{"compound": "Sb2PdAu2", "space_group": "Cmmm", "method": "ML-r2SCAN", "lowest plasmon energy [eV]": 12.1}
{"compound": "Y8GeSe3S4", "space_group": "R-3m", "method": "ML-r²SCAN+rVV10", "lowest plasmon energy [eV]": 17.1}
{"compound": "Ta6NbBi", "space_group": "Pmm2", "method": "ML-r2SCAN", "lowest plasmon energy [eV]": 20.9}
{"compound": "Mg2Ga3Sn", "space_group": "Cmcm", "method": "ML-r2SCAN", "lowest plasmon energy [eV]": 13.3}